## PdSe₂ monolayer supported on Cd(101̄0)
ML-r2SCAN+rVV10 results
unrelaxed work of adhesion: 0.5 J m-2

## monolayer GaTe on AuAl2(111)
ML-r2SCAN+rVV10 results
unrelaxed work of adhesion: 0.4 J m-2

## TiS₃ monolayer supported on NbSe₂
ML-r2SCAN+rVV10 results
unrelaxed work of adhesion: 0.3 J m-2

## monolayer PbI2 on PdTe2
ML-r2SCAN+rVV10 results
unrelaxed work of adhesion: 0.2 J m-2

## monolayer MoSi2N4 on Pt(110)
ML-r2SCAN+rVV10 results
unrelaxed work of adhesion: 0.7 J m-2

## GeS monolayer supported on NiTe₂
ML-r2SCAN+rVV10 results
unrelaxed work of adhesion: 0.4 J m-2

## monolayer ZrS3 on Mo(100)
ML-r2SCAN+rVV10 results
unrelaxed work of adhesion: 5.8 J m-2

## monolayer Sb2Te3 on Ta2Se
ML-r2SCAN+rVV10 results
unrelaxed work of adhesion: 0.3 J m-2

## monolayer ZrS3 on TaN(110)
ML-r2SCAN+rVV10 results
unrelaxed work of adhesion: 4.9 J m-2

## ZrS₃ monolayer supported on In(101)
ML-r2SCAN+rVV10 results
unrelaxed work of adhesion: 0.4 J m-2

## GeSe monolayer supported on In(001)
ML-r2SCAN+rVV10 results
unrelaxed work of adhesion: 0.5 J m-2

## antimonene monolayer supported on CoSi₂(110)
ML-r2SCAN+rVV10 results
unrelaxed work of adhesion: 1.4 J m-2

## monolayer MoSSe (Se side down) on RhTe2
ML-r2SCAN+rVV10 results
unrelaxed work of adhesion: 0.3 J m-2

## WSSe monolayer (Se side down) supported on Al(110)
ML-r2SCAN+rVV10 results
unrelaxed work of adhesion: 0.5 J m-2

## Bi₂Se₃ monolayer supported on Ag(110)
ML-r2SCAN+rVV10 results
unrelaxed work of adhesion: 0.8 J m-2

## monolayer α-In2Se3 (octahedral In down) on Ca2N
ML-r2SCAN+rVV10 results
unrelaxed work of adhesion: 2.8 J m-2

## PbI₂ monolayer supported on HfN(100)
ML-r2SCAN+rVV10 results
unrelaxed work of adhesion: 1.7 J m-2

## SnS₂ monolayer supported on Zn(101̄0)
ML-r2SCAN+rVV10 results
unrelaxed work of adhesion: 0.5 J m-2

## SnSe monolayer supported on Sb(011̄2)
ML-r2SCAN+rVV10 results
unrelaxed work of adhesion: 0.5 J m-2

## MoSe₂ monolayer supported on Td-WTe₂
ML-r2SCAN+rVV10 results
unrelaxed work of adhesion: 0.3 J m-2

## Bi₂Te₃ monolayer supported on HfN(100)
ML-r2SCAN+rVV10 results
unrelaxed work of adhesion: 1.4 J m-2

## GaS monolayer supported on Ga(010)
ML-r2SCAN+rVV10 results
unrelaxed work of adhesion: 0.2 J m-2

## HfSe₂ monolayer supported on ZrSiS
ML-r2SCAN+rVV10 results
unrelaxed work of adhesion: 0.3 J m-2

## monolayer BiOBr on Rh(100)
ML-r2SCAN+rVV10 results
unrelaxed work of adhesion: 0.8 J m-2

## α-In₂Se₃ monolayer (octahedral In down) supported on Ti(0001)
ML-r2SCAN+rVV10 results
unrelaxed work of adhesion: 6.5 J m-2

## InSe monolayer supported on VS₂
ML-r2SCAN+rVV10 results
unrelaxed work of adhesion: 0.3 J m-2

## PdS₂ monolayer supported on Re(0001)
ML-r2SCAN+rVV10 results
unrelaxed work of adhesion: 3.5 J m-2

## GeSe monolayer supported on ZrC(100)
ML-r2SCAN+rVV10 results
unrelaxed work of adhesion: 1.0 J m-2

## MoSe₂ monolayer supported on Mg(0001)
ML-r2SCAN+rVV10 results
unrelaxed work of adhesion: 0.5 J m-2

## GaS monolayer supported on AuIn₂(111)
ML-r2SCAN+rVV10 results
unrelaxed work of adhesion: 0.3 J m-2

## Sb₂Te₃ monolayer supported on WSi₂(110)
ML-r2SCAN+rVV10 results
unrelaxed work of adhesion: 1.4 J m-2

## monolayer MoS2 on PtTe2
ML-r2SCAN+rVV10 results
unrelaxed work of adhesion: 0.3 J m-2